Compound & Symmetry & System & Functional & Remark & Result \\
\hline
I41/amd Mo2N(101) on P63/mmc Na3Sb(0001) & - & - & ML-r2SCAN+rVV10 with HSE06 band edges & this method failed a lab check & φ$_{Bn}$ -0.32 eV \\
Sc2O3 & Pmma & interstitial O & ML-DFT-HSE06 & further charges may be stable & E(1+/0) - E$_{VBM}$ 0.69 eV \\
CoPtRuZn & Pmmm & - & ML-DFT-r2SCAN & - & estimated bandgap energy 0.00 eV \\
Er2Pt on ZnO(10-10) & - & - & ML-DFT-r2SCAN & - & γ$_{int}$ -4.97 J/m² \\
MgS$_4$SnTe$_2$ (0 0 1) surface & I$\bar{4}$2m & - & ML-r2SCAN+rVV10 & - & ionization potential 5.39 eV \\
Cu$_2$Hf$_2$O$_5$ & Immm & interstitial O & ML-r2SCAN with HSE06 band edges & further charges may be stable & E(0/1-) - E$_{VBM}$ 0.92 eV \\
amorphous Al55Hf25Zr20 oxide & - & - & ML-r2SCAN with HSE06's shift & a learned potential made the glass; this method failed a lab check & estimated Tauc band gap 5.54 eV \\
As$_4$Cu$_3$Sr$_2$Zn & P$\bar{4}$m2 & - & ML-DFT-r2SCAN & - & estimated bandgap energy 0.00 eV \\
VN(100)/ML phosphorene contact & - & - & ML-r2SCAN+rVV10 & - & work of adhesion W$_{adh}$ for rigid separation 0.83 J/m² \\
magnesium silicon arsenide (MgSiAs$_2$) & I$\bar{4}$2d & (0 0 1) surface plane, from the bulk band edges & ML-DFT-r2SCAN & - & ionization potential 5.59 eV \\
NaMn3Co3PdRh2 & P-31m & - & ML-DFT-r2SCAN & - & ΔE$_f$ -0.11 eV per atom \\
(NH4)2HfP4O13 & P-1 & - & ML-r2SCAN+rVV10 & - & effective mass of a hole (m*$_h$) 16.9 m0 \\